Source of all values: a machine-learned model estimating the named method's output, not calculations or measurements. Some random noise has been added.

The surrogate r2SCAN prediction for the bulk-to-interface segregation energy of a single Ni interstitial in the interfacial region of Hf5Si3/Ge(111) (remark: an idealized interface) is -2.0 eV.
Surrogate r2SCAN+rVV10 | the Pd(111)-on-HfO2(111) (baddeleyite structure) interface carrying N at 6.2 atoms per nm² (remark: this method failed a lab check: a work of adhesion's change between two substrates) | impurity-modified work of separation | 0.90 J/m2
Property: interstitial binding energy (relative to the existing neutral cluster and a distant neutral interstitial, positive if bound); system: Ge containing Al at an interstitial site attached to a vacancy whose nearest neighbours include one In; surrogate HSE06 value: about 4.1 eV.
For the Zr5Ge3/SiGe(110) heterointerface hosting the H interstitial (remark: an idealized interface), the segregation energy per dopant atom expected from surrogate r2SCAN is -1.5 eV.
With the surrogate r2SCAN+rVV10 functional, the relaxed separation work (lower of the values for leaving the impurity on the film or on the substrate) for Ir(111) in contact with quartz-type GeO2(0001) across an interface containing 0.38 ML of S (remark: this method failed a lab check: a work of adhesion's change between two substrates) works out to 0.26 J/m².
Modelling an interface between Y2Au (relaxed from COD 2018284) and Ge(001) containing a substitutional B atom (remark: an idealized interface) with surrogate r2SCAN, one finds that the interfacial segregation energy (energy at the preferred interface site, taking the semiconductor interior as zero) is about -0.7 eV.
Within the surrogate HSE06 approximation, the binding energy (energy released when two neutral defects form a neutral pair) for a single Pd atom replacing C and one vanadium atom in an interstitial position on neighbouring sites in diamond takes the value 4.9 eV.
The surrogate r2SCAN number for the bulk-to-interface segregation energy of the NbB/Si(111) interface with one B atom in place of a host Si atom (remark: an idealized interface) is about -1.3 eV.
Turning to a complex of interstitial Fe and interstitial H at nearest-neighbour separation in Ge (remark: all defects neutral), the surrogate HSE06 defect-defect binding energy amounts to 2.47 eV.
Note that the surrogate HSE06 binding energy (drop in energy from two distant neutral defects to one neutral pair) for the 1NN complex of an extra Ag atom between lattice sites with the Sb-on-F substitution in CaF2 is 4.06 eV.
Going by surrogate HSE06, the neutral-pair binding energy for one F atom in an interstitial position in the first coordination shell of the Al-on-Sn substitution in SnO2 (P42/mnm) should be 0.9 eV.
In this work, the relaxed separation work (lower of the values for leaving the impurity on the film or on the substrate) for the Nb(110)/Ru-ended caesium chloride-type RuSi(111) interface with an amount of Mg equivalent to 1.07 ML (remark: not checked against measurements) at the surrogate r2SCAN level is 2.3 J/m².
